We note that Cs3Sb2F9 (space group Pnma) has an ML-estimated band gap of 5.41 electron-volts. We note that orthorhombic CsI₃Pb₀.₀₅Sn₀.₉₅ (space group Pnma, orthorhombic) has an ML-estimated band gap of 1.20 electron-volts. We note that Ba₁.₀₄Sr₀.₉₆CuTeO₆ has an ML-estimated band gap of 2.96 electron-volts. We note that platinous bromide has an ML-estimated band gap of 1.89 electron-volts.